compound, symmetry, case, method, remark, result
cubic GdPd₆Sn, "F4̄3m, cubic", "neutral vacancy on the Sn sublattice, μ_Sn at the Sn-rich limit", ML-r2SCAN, -, formation energy E_f 2.65 eV
cubic K₇Al, "Fm3̄m, cubic", -, ML-r2SCAN, -, K_0 8.0 GPa
P6₃/mmc MoTe₂(0001)/Pnma PtGe(001) junction, -, -, ML-r2SCAN+rVV10, this method failed a lab check, work of separation 0.58 J/m²
monoclinic BaAc₂TeO₇, "P2₁/c, monoclinic", -, ML-r2SCAN, -, ΔH_f -2.80 eV per atom
hexagonal CsRbGd₂O₄, "P6̄m2, hexagonal", -, ML-r2SCAN, -, clamped-ion dielectric permittivity ε(∞) 3.77
monoclinic ZrTiI₆, "C2/m, monoclinic", -, ML-r2SCAN+U+rVV10, -, average electron effective mass 1.62 mₑ
monoclinic CdZnSSe, "P2₁/c, monoclinic", -, ML-r2SCAN and r2SCAN+rVV10, -, static relative permittivity 9.3
TiTe₂–HfSe₂ monolayer interface, -, -, ML-r2SCAN+rVV10, -, unrelaxed W_sep 0.26 J/m²
monoclinic CuZnGaTe₃, "Cm, monoclinic", substitutional Sn impurity at the Ga site, ML-HSE06, further charges may be stable, transition level ε(1+/0) measured from the VBM 0.69 eV
hexagonal C, "P6₃/mmc, hexagonal", single ruthenium impurity atom, ML-r2SCAN+rVV10, -, enthalpy of solution from the pure element 5.32 eV
Tl(0001)/CaWO₄(112) (scheelite type) interface, -, -, ML-r2SCAN+rVV10 with HSE06 band edges, -, electron barrier height 0.93 eV
I4/mcm Zr₂Ni(211)/P4mm BaTiO₃(100) Schottky contact, -, -, ML-r2SCAN+rVV10 with HSE06 band edges, this method failed a lab check, electron barrier height 0.11 eV
cubic HfNiGe, "F4̄3m, cubic", -, ML-r2SCAN, -, average electron effective mass 0.68 mₑ
Ba4SSe3, Pmmm, -, ML-HSE06, -, clamped-ion dielectric permittivity ε(∞) 4.57
P4₂/mnm MoO₂(001)/Fm3̄m LiCl(100) Schottky contact, -, -, ML-r2SCAN+rVV10 with HSE06 band edges, this method failed a lab check, electron barrier height 4.11 eV
amorphous 88.8SiO₂-7Al₂O₃-4.3TiO₂ (mol%), -, -, ML-HSE06, a learned potential made the glass, estimated electronic band gap taking tail states into account 5.05 eV
monoclinic K₃ZrOF₅, "P2₁, monoclinic", (101̄) surface plane, ML-r2SCAN, -, ionization potential (IP) 4.95 eV
a-SiO₂ with an AuTi metal gate, -, -, ML-r2SCAN, a learned potential made the glass, rigid work of separation 1.14 J/m²
monoclinic V₂Mg₂N₃, "C2/m, monoclinic", (001) surface plane, ML-r2SCAN, -, vacuum work function 3.35 eV
trigonal Cs₃Bi₂Br₉, "P3̄m1, trigonal", substitutional Se impurity at the Br site, ML-r2SCAN+rVV10 with HSE06 band edges, further charges may be stable, transition level ε(1+/0) measured from the VBM 0.68 eV
amorphous Si0.9Lu0.1O1.95 on 4H-SiC, -, -, ML-r2SCAN with hybrid band edges, a learned potential made the glass; this method failed a lab check, ΔE_c (Si₀.₉Lu₀.₁O₁.₉₅ minus 4H-SiC) 2.64 eV
amorphous 50CaO-41.3SiO₂-8.7La₂O₃ (mol%), -, -, ML-r2SCAN+rVV10, a learned potential made the glass, mass per unit volume 3.55 g/cc
triclinic AgGe₂Te₃, "P1̄, triclinic", (001) surface plane, ML-r2SCAN, -, ionization potential (IP) 5.00 eV
Si₀.₁₂₅Ge₀.₈₇₅/Si₀.₀₃₁₂₅Ge₀.₈₇₅Sn₀.₀₉₃₇₅ heterostructure (substrate: Ge(001)), -, -, ML-HSE06 with spin–orbit coupling, this method failed a lab check, valence-band offset (Si₀.₁₂₅Ge₀.₈₇₅ minus Si₀.₀₃₁₂₅Ge₀.₈₇₅Sn₀.₀₉₃₇₅) -0.26 eV